Estimated by a model fitted to DFT

## BaAg$_2$(112) (Imma) on a WSe$_2$(0001) (P6$_3$/mmc) substrate
ML-estimated r2SCAN+rVV10 results
remark: this method failed a lab check: work of separation
work of separation: 0.75 J/m²

## ThOTe(001) (P4/nmm) on a TlInTe$_2$(110) (I4/mcm) substrate
ML-estimated r2SCAN+rVV10 results
work of separation: 0.28 J/m²

## P42/mnm RuO2(110) on P63/mmc Zr(10-11)
ML-estimated r2SCAN+rVV10 results
work of separation: 6.57 J/m²

## BiVO$_4$(11$\bar{1}$) (C2/c) on a BAs(110) (F$\bar{4}$3m) substrate
ML-estimated r2SCAN+rVV10 results
work of separation: 1.22 J/m²